Surrogate-model predictions

* low quartz (SiO2), Fe-for-Si substitution next to Be at an interstitial site: estimated HSE binding energy E_b (Fe_{Si}^{-1} + Be_{i}^{0} ⇌ (Fe_{Si}-Be_{i})^{-1}, energy released on pairing) 0.51 eV